formula	symmetry	case	functional	remark	result
HfZrNb5Al13	P4mm	(111) surface	ML-DFT (r2SCAN)	-	surface energy 1.91 J/m²
Tl2LiAlF6	Fm-3m	(111) surface	ML-DFT (r2SCAN)	-	ionization energy 6.37 eV
BaSiBi2	P4/mmm, #123	(106) slab	ML-RPBE	-	adsorption energy of H by RPBE 0.08 eV
La	P63/mmc	dilute Si solute	ML-DFT (r2SCAN)	-	heat of solution from its element -1.04 eV
Bi3Ir–amorphous SiO2 interface	-	-	ML-DFT (r2SCAN)	a learned potential made the glass	unrelaxed work of separation 0.04 J/m²
ZrMnSb2	P-3m1, #164	-	ML-DFT-PBEsol	-	shear modulus 51 GPa
P63/mmc ZrNi3(10-10) on Fm-3m Cu(100), fit 4	-	-	ML-r2SCAN+rVV10	this method failed a lab check	work of separation 3.82 J/m²
Dy3CrS6	Pnnm, #58	-	ML-hybrid DFT (HSE06)	4f levels left out	estimated band gap 1.14 eV
Sr2V4GeP2O18	C2/m, #12	-	ML-r2SCAN+U	-	hole mass 9.7 m_e
TlNbF6	P-3m1, #164	-	ML-DFT (r2SCAN)	-	electron effective mass 9.0 electron masses
ScAlSiO5	C2/c, #15	-	ML-hybrid DFT (HSE06)	-	estimated band gap 6.41 eV
Pa2O3	Pnma, #62	(101) slab	ML-RPBE	-	adsorption energy of N by RPBE -2.05 eV